# Estimates from a network trained on simulations for possibly hypothetical materials (not first-principles results)

When the (102) facet of triclinic gold hafnium oxide AuHf$_{15}$O$_{32}$ in P1 is calculated with ML-r2SCAN, the ionization energy is 6.23 eV. We ran ML-r2SCAN on monoclinic Ca-In-Ga-Pd compound CaIn$_2$Ga$_5$Pd in C2/c and found that its formation energy is -0.30 eV per atom. When monoclinic Ac$_3$AsTe$_3$ in P2$_1$/m is calculated with ML-r²SCAN+rVV10, the formation energy is -1.83 eV per atom. When InAlP$_2$(001) with a HfNi$_2$Ga overlayer is calculated with ML-r²SCAN with HSE06 band edges (remark: this method failed a lab check), the electron barrier is 0.99 eV. When a Sb$_{\mathrm{Sn}}$ center in rhombohedral zinc tin oxide ZnSnO$_3$ in R$\bar{3}$ is calculated with ML-HSE06 (remark: further charges may be stable), the transition level above valence band (+1/0) is 3.37 eV. We ran ML-r2SCAN on dilute-limit Ni incorporation in face-centered cubic Al and found that its heat of solution from its element is -0.92 eV. We ran ML-r²SCAN+rVV10 on GdBa2Br7 in P21/c, monoclinic and found that its bulk modulus is 28.1 GPa. When orthorhombic As$_3$Ge$_4$PSb$_4$Zn$_4$ in Pnma is calculated with ML-r²SCANh, the static dielectric constant is 14.3. We ran ML-G0W0 with spin-orbit coupling on tetragonal strontium zirconium nitride SrZrN$_2$ in P4/nmm and found that its predicted band gap is 2.46 eV. We ran ML-r2SCAN on the (110) facet of orthorhombic AgCrS$_2$SnTe$_2$ in Imm2 and found that its ionization energy is 5.30 eV. We ran ML-r2SCAN on the (100) facet of tetragonal AgBaLiS$_4$Si in I$\bar{4}$ and found that its ionization energy is 5.67 eV. We ran ML-r²SCAN+rVV10 on ZnInGaTeSe3 in P1 and found that its bulk modulus is 39.4 GPa. We ran ML-r2SCAN on the (100) facet of triclinic CuNa$_4$O$_7$Si$_2$ in P$\bar{1}$ (from the bulk band edges) and found that its ionization energy is 4.37 eV. We ran ML-r2SCAN on tetragonal Sc-Ta-Ru compound Sc$_2$TaRu$_3$ in P4$_1$ and found that its plasma frequency is 4.75 eV. We ran ML-r2SCAN on rhombohedral La$_2$O$_{12}$Se$_3$ in R$\bar{3}$c (remark: without LO-TO splitting) and found that its highest zone-center phonon is 972 cm⁻¹. When amorphous La-doped Ta$_2$O$_5$ (13 cation % La) is calculated with ML-r²SCAN+rVV10 (remark: a learned potential made the glass), the Young's modulus is 87 GPa.